Machine-learning estimates for materials that may not exist (not first-principles results).

1. La2Ga6Al (space group P-3m1): ML-r²SCAN plasma frequency 4.19 eV
2. two-layer NbNi₂Te₂: ML-r2SCAN+rVV10 (remark: this method failed a lab check) work of separation 0.376 J/m²
3. amorphous Ge₁₉Sb₁₃Si₄Se₆₄: ML-r2SCAN+D3 (remark: a learned potential made the glass) formation energy -0.21 eV/atom
4. largely disordered ScSr/amorphous alumina interface, interfacial oxygen 2 nm⁻²: ML-r²SCAN (remark: a learned potential made the glass) unrelaxed work of separation 3.62 J/m²
5. amorphous Ga78Sb22 oxide: ML-r2SCAN+rVV10 (remark: a learned potential made the glass) density 5.53 g/cm³
6. cubic ordered Zn₀.₂₅Cd₀.₇₅S (space group P-43m), S(Zn): ML-DD-RSH-CAM (remark: further charges may be stable) transition level above valence band (+1/0) 1.20 eV
7. tetragonal HfPd₅Sn (110) surface (space group P4/mmm): ML-r²SCAN work function 4.45 eV
8. monoclinic Bi₆O₁₅P₂Zn (space group C2), Li(Zn): ML-HSE (remark: further charges may be stable) transition level above valence band (0/-1) 0.53 eV
9. GaBiI6 (space group I-42d): ML-r2SCAN+rVV10 hole mass 2.60 m_e
10. amorphous Nb60Ta29Mg11 oxide: ML-r2SCAN+rVV10 (remark: a learned potential made the glass) formation energy -2.91 eV/atom
11. hexagonal Ir₄K₂NdSi₄ (space group P6₃/m): ML-r²SCAN shear modulus 35.5 GPa
12. hexagonal F₆Mg₄O (space group P6₃mc): ML-r²SCAN hole mass 13.0 m_e